Zr$_4$GeN$_3$ [P6$_3$/mmc] / ML-DFT-r2SCAN / estimated band gap 0.00 eV
Sc$_5$HfN$_4$ [C2/m] / ML-r2SCAN+rVV10 / estimated band gap 0.00 eV
ZrCuGeSi [P4/nmm] / ML-DFT-r2SCAN / estimated band gap 0.00 eV
Ni5Pt [P-62m] / ML-DFT-r2SCAN / estimated band gap 0.00 eV
HfMg6Ti2B3 [P-31m] / ML-DFT-r2SCAN / estimated band gap 0.00 eV
SmTaSi [C2/m] / ML-DFT-r2SCAN (remark: 4f levels left out) / estimated band gap 0.00 eV
BaIn$_2$ZrN$_4$ [I$\bar{4}$2m] / ML-DFT-r2SCAN / estimated band gap 1.43 eV
Sr2CuGa7 [P4mm] / ML-DFT-r2SCAN / estimated band gap 0.00 eV
Mo$_5$Cr$_{11}$ [Pm] / ML-DFT-r2SCAN / estimated band gap 0.00 eV
K2SBr6 [Fm-3m] / ML-r2SCAN+rVV10 / estimated band gap 1.36 eV
Sn$_6$Ti$_5$S$_{16}$ [Cm] / ML-r2SCAN+rVV10 / estimated band gap 0.17 eV
AgScBr$_4$ [C2/m] / ML-r2SCAN+rVV10 / estimated band gap 1.78 eV
Sc$_2$OY [P$\bar{3}$m1] / ML-DFT-r2SCAN / estimated band gap 0.00 eV
Mn$_2$NbSi [Fm$\bar{3}$m] / ML-DFT-r2SCAN / estimated band gap 0.00 eV
Pd$_7$InBi$_{13}$ [R3] / ML-DFT-r2SCAN / estimated band gap 0.00 eV
ordered CdIn$_2$Se$_{0.5}$S$_{3.5}$ [Cm] / ML-DFT-r2SCAN / estimated band gap 1.06 eV